Surrogate-model predictions for possibly hypothetical materials

Formula & Space group & System & Functional & Remark & Charge-state transition level (+1/0) referenced to the VBM [eV] \\
\hline
ZnZrN2 & P3m1 & Gd on Zn's site & ML-r2SCAN with HSE06 band edges & further charges may be stable; 4f levels left out & 2.93 \\
Cs$_3$BaZrSbTe$_3$ & #14 & Cs antisite on the Zr site (CsZr) & ML-r2SCAN with HSE06 band edges & further charges may be stable & 0.52 \\
RuS2 & Pa-3 & Cl on S's site & ML-HSE06 & further charges may be stable & 1.46 \\
Sr2Sn & Pnma & La on Sr's site & ML-HSE06 & further charges may be stable & 0.58 \\
cesium potassium barium antimonide (Cs$_3$K$_7$BaSb$_4$) & #160 & Sb monovacancy (VSb) & ML-DD-RSH-CAM & further charges may be stable & 1.76 \\
RbTeF5 & Pnma & O on F's site & ML-r2SCAN with HSE06 band edges & further charges may be stable & 1.40 \\
C8H18N3S3V & P21 & N vacancy & ML-DD-RSH-CAM & further charges may be stable & 1.38 \\
ordered Mg$_{0.25}$Zn$_{0.75}$O & #31 & Mg interstitial (Mg$_{i}$) & ML-r2SCAN with HSE06 band edges & further charges may be stable & 3.15 \\
Zr8O15 & Pmm2 & O vacancy & ML-HSE06 & further charges may be stable & 1.02 \\
LaAu5S4 & P-4 & Br on S's site & ML-r2SCAN with HSE06 band edges & further charges may be stable & 1.45 \\
zinc oxide (ZnO) & #186 & substitutional Fe on the Zn site (FeZn) & ML-r2SCAN with HSE06 band edges & further charges may be stable & 2.20 \\
silver mercury aluminum sulfide (AgHg$_2$AlS$_4$) & #121 & Al antisite on the Hg site (AlHg) & ML-r2SCAN with HSE06 band edges & further charges may be stable & 1.52 \\
MgCdPo2 & P-4m2 & Po on Cd's site & ML-HSE06 & further charges may be stable & 0.40 \\
cesium beryllium oxide (Cs$_2$Be$_2$O$_3$) & #14 & Be monovacancy (VBe) & ML-r2SCAN with HSE06 band edges & further charges may be stable & 1.04 \\
bismuth indium selenide (BiInSe$_3$) & #160 & substitutional Y on the In site (YIn) & ML-r2SCAN+rVV10 with HSE06 band edges & further charges may be stable & 0.01 \\
strontium rhodium tantalum oxide (Sr$_2$RhTaO$_6$) & #87 & substitutional vanadium on the Rh site & ML-r2SCAN with HSE06 band edges & further charges may be stable & 1.61 \\